Estimated by a model fitted to DFT

{"compound": "Y3Ge5(001)/In(001) interface", "method": "surrogate r2SCAN+rVV10", "work of separation [J/m^2]": 1.16}
{"compound": "Ir4Si5(001)/Pt2Ge3(100) interface", "method": "surrogate r2SCAN+rVV10", "work of separation [J/m^2]": 3.51}
{"compound": "I4/mcm Cr5B3(112) on P63/mcm Ti5Si3(0001)", "method": "surrogate r2SCAN+rVV10", "work of separation [J/m^2]": 4.5}
{"compound": "LiI(110)/Ba3MgNb2O9(11-20) interface", "method": "surrogate r2SCAN+rVV10", "work of separation [J/m^2]": 0.99}
{"compound": "Ir4Si5(001)/Ti2O(01-11) interface", "method": "surrogate r2SCAN+rVV10", "work of separation [J/m^2]": 3.48}
{"compound": "PbClF(001)/YNiBi(100) interface", "method": "surrogate r2SCAN+rVV10", "work of separation [J/m^2]": 0.67}
{"compound": "I4/mmm MoSi2(001) on P42/mnm MoO2(100)", "method": "surrogate r2SCAN+rVV10", "work of separation [J/m^2]": 1.8}
{"compound": "NdGa2(0001)/tetragonal BaTiO3(110) interface", "method": "surrogate r2SCAN+rVV10", "remark": "this method failed a lab check: work of separation", "work of separation [J/m^2]": 1.82}
{"compound": "I4/mcm Fe2B(101) on R-3m ScAlCO(01-12)", "method": "surrogate r2SCAN+rVV10", "remark": "this method failed a lab check: work of separation", "work of separation [J/m^2]": 1.65}
{"compound": "Mo-terminated Mo3Si(001) (A15 type)/Cr(110) interface", "method": "surrogate r2SCAN+rVV10", "remark": "this method has passed no lab check, and failed one on pairs that react", "work of separation [J/m^2]": 4.01}
{"compound": "NdMg2(111)/Pd(111) interface", "method": "surrogate r2SCAN+rVV10", "work of separation [J/m^2]": 3.91}
{"compound": "TaN(10-10) [P-6m2]/rock-salt NbN(100) interface", "method": "surrogate r2SCAN+rVV10", "work of separation [J/m^2]": 2.05}
{"compound": "Immm Ti3B4(001) on Pnma NiSi(111)", "method": "surrogate r2SCAN+rVV10", "work of separation [J/m^2]": 4.19}
{"compound": "Na(100)/LuRh2(110) interface", "method": "surrogate r2SCAN+rVV10", "work of separation [J/m^2]": 1.56}
{"compound": "YTaO4(010) (M′-fergusonite type)/Sb(0001) interface", "method": "surrogate r2SCAN+rVV10", "remark": "this method failed a lab check: a work of adhesion's change between two substrates", "work of separation [J/m^2]": 0.34}
{"compound": "Ti(10-11)/Cu3Au(111) interface", "method": "surrogate r2SCAN+rVV10", "work of separation [J/m^2]": 3.72}
{"compound": "TaAs(101)/CaSO4(001) interface", "method": "surrogate r2SCAN+rVV10", "remark": "this method failed a lab check: work of separation", "work of separation [J/m^2]": 0.31}
{"compound": "Al(110)/ErSb(100) interface", "method": "surrogate r2SCAN+rVV10", "work of separation [J/m^2]": 1.05}
{"compound": "TaN-terminated Ta2N(11−21) (ε-Fe2N type)/Pt(111) interface", "method": "surrogate r2SCAN+rVV10", "remark": "this method has passed no lab check, and failed one on pairs that react", "work of separation [J/m^2]": 5.04}
{"compound": "Fm-3m TbAs(100) on P212121 BaSiO3(001)", "method": "surrogate r2SCAN+rVV10", "remark": "this method failed a lab check: work of separation", "work of separation [J/m^2]": 0.61}
{"compound": "CoSi(110) (FeSi type)/Al(001) interface", "method": "surrogate r2SCAN+rVV10", "remark": "this method has passed no lab check, and failed one on pairs that react", "work of separation [J/m^2]": 2.43}
{"compound": "β-Co(111)/BaSnO3(100) interface", "method": "surrogate r2SCAN+rVV10", "remark": "this method failed a lab check: work of separation", "work of separation [J/m^2]": 1.81}
{"compound": "Pm-3m TbZn(100) on P42/nmc ZrO2(100)", "method": "surrogate r2SCAN+rVV10", "remark": "this method failed a lab check: work of separation", "work of separation [J/m^2]": 2.2}
{"compound": "PtTe(0001)/NiSb(10-10) interface", "method": "surrogate r2SCAN+rVV10", "work of separation [J/m^2]": 0.58}
{"compound": "Pnnm CuSe2(010) on P-62m TaN(10-10)", "method": "surrogate r2SCAN+rVV10", "work of separation [J/m^2]": 2.65}
{"compound": "Fe3Al2Si4(010)/Pd2B(101) interface", "method": "surrogate r2SCAN+rVV10", "work of separation [J/m^2]": 3.02}
{"compound": "Pm-3m SrZrO3(100) on Cmcm AgCuS(010)", "method": "surrogate r2SCAN+rVV10", "work of separation [J/m^2]": 0.67}
{"compound": "Sn(100)/AgInSe2(103) interface", "method": "surrogate r2SCAN+rVV10", "remark": "this method failed a lab check: work of separation", "work of separation [J/m^2]": 0.73}
{"compound": "Pm-3m TaIr3(100) on P63/mmc La(0001)", "method": "surrogate r2SCAN+rVV10", "work of separation [J/m^2]": 4.15}
{"compound": "Pd5B2(100)/Hf(0001) interface", "method": "surrogate r2SCAN+rVV10", "work of separation [J/m^2]": 4.52}
{"compound": "Ca4As2O(001)/ε-GaSe(0001) interface", "method": "surrogate r2SCAN+rVV10", "work of separation [J/m^2]": 0.38}
{"compound": "BaCu2S2(100)/GaGeTe(0001) interface", "method": "surrogate r2SCAN+rVV10", "work of separation [J/m^2]": 0.56}